Estimated by a model fitted to DFT

Task: estimate the surrogate hybrid DFT (HSE06) result for the complex formed by a Si atom occupying a Zr lattice site and an In atom occupying a Zr lattice site (SiZr–InZr) in monoclinic zirconia (remark: shallow levels aren't counted).
Answer: (0/−) acceptor level below the conduction band 4.23 eV

Task: estimate the ML-predicted hybrid DFT (HSE06) result for the complex formed by an As vacancy defect and a Mo atom occupying an In lattice site (VAs–MoIn) in CuAu-I ordered In0.5Ga0.5As in #115 (compositionally ordered alloy) (remark: shallow levels aren't counted).
Answer: (+/0) donor level below the conduction band 0.09 eV

Task: estimate the ML-predicted hybrid DFT (HSE06) result for the complex formed by a F atom occupying an O lattice site and a B atom occupying a Zr lattice site (FO–BZr) in zirconium silicate in #141 (remark: shallow levels aren't counted).
Answer: (0/2−) transition level below the conduction band 0.84 eV

Q: What does estimated hybrid DFT (HSE06) give for the complex formed by a Zn-on-In antisite defect and a Be atom occupying an In lattice site (ZnIn–BeIn) in IGZO in #10 (compositionally ordered alloy) (remark: shallow levels aren't counted)?
A: The (0/−) acceptor level below the conduction band is 2.06 eV.

Task: estimate the ML-predicted hybrid DFT (HSE06) result for the complex formed by a Ga atom occupying a P lattice site and a Ga atom occupying an In lattice site (GaP–GaIn) in cubic indium phosphide in #216 (remark: shallow levels aren't counted).
Answer: (+/0) donor level below the conduction band 0.79 eV

Task: estimate the ML-estimated hybrid DFT (HSE06) result for O on N's site next to interstitial Fe in wurtzite AlN in P63mc (remark: shallow levels aren't counted).
Answer: (2+/+) double donor level below the conduction band 3.13 eV

Q: What does ML-predicted hybrid DFT (HSE06) give for Si on O's site next to Sr on Hf's site in HfZrO4 in Pc (an ordered alloy) (remark: shallow levels aren't counted)?
A: The (3−/4−) transition level below the conduction band is 1.55 eV.

Task: estimate the estimated hybrid DFT (HSE06) result for the complex formed by a S atom occupying a N lattice site and a K atom occupying a Si lattice site (SN–KSi) in beta-silicon nitride in #176 (remark: shallow levels aren't counted).
Answer: (−/2−) double acceptor level below the conduction band 3.46 eV

Task: estimate the ML-predicted hybrid DFT (HSE06) result for the complex formed by an O vacancy defect and a Be atom occupying a La lattice site (VO–BeLa) in rhombohedral perovskite lanthanum aluminate (remark: shallow levels aren't counted).
Answer: (3+/2+) triple donor level below the conduction band 4.86 eV

Task: estimate the estimated hybrid DFT (HSE06) result for the complex formed by a Sn atom occupying an Al lattice site and a C atom occupying an Al lattice site (SnAl–CAl) in α-alumina (remark: shallow levels aren't counted).
Answer: (2−/3−) triple acceptor level below the conduction band 1.97 eV

Task: estimate the ML-hybrid DFT (HSE06) result for the complex formed by the F interstitial and a Mg atom occupying a Si lattice site (F_{i}–Mg_{Si}) in sinoite (disilicon dinitride oxide) (remark: shallow levels aren't counted).
Answer: (2−/3−) triple acceptor level below the conduction band 3.39 eV

Task: estimate the ML-hybrid DFT (HSE06) result for a vacancy of Ga next to a vacancy of Ga in zinc-blende GaP in F-43m (remark: shallow levels aren't counted).
Answer: (3−/4−) transition level below the conduction band 0.68 eV

Task: estimate the ML-estimated hybrid DFT (HSE06) result for the complex formed by the K interstitial and a La atom occupying a B lattice site (K_{i}–La_{B}) in boron nitride in #216 (remark: shallow levels aren't counted).
Answer: (2+/+) double donor level below the conduction band 5.44 eV

Q: What does surrogate hybrid DFT (HSE06) give for the complex formed by a Zn atom occupying an In lattice site and a Ca atom occupying an In lattice site (ZnIn–CaIn) in c-indium oxide (remark: shallow levels aren't counted)?
A: The (−/2−) double acceptor level below the conduction band is 1.1 eV.

Q: What does ML-predicted hybrid DFT (HSE06) give for the complex formed by the Li interstitial and a C atom occupying an O lattice site (Li_{i}–C_{O}) in α-beryllium oxide (remark: shallow levels aren't counted)?
A: The (5+/4+) transition level below the conduction band is 9.28 eV.

Task: estimate the ML-predicted hybrid DFT (HSE06) result for the complex formed by substitutional Te and substitutional Se (TeGe–SeGe) in alpha-germanium (remark: shallow levels aren't counted).
Answer: (2+/+) double donor level below the conduction band 0.23 eV